1. Ni2CuY5 (space group I4/mmm): ML-r²SCAN ν 0.360
2. SmSr2SbO6 (space group P-1): ML-r²SCAN ν 0.297
3. NdLa15O24 (space group P21/m): ML-r²SCAN ν 0.330
4. InZn2Bi (space group Fm-3m): ML-r²SCAN ν 0.424
5. GaAgBa3 (space group Cmcm): ML-r²SCAN ν 0.256
6. Zn3Sc2Ca (space group P4/mmm): ML-r²SCAN ν 0.243
7. ZnAg6F8 (space group R-3): ML-r²SCAN ν 0.409
8. Ca2Y6PdRh3Au4 (space group Pm): ML-r²SCAN ν 0.349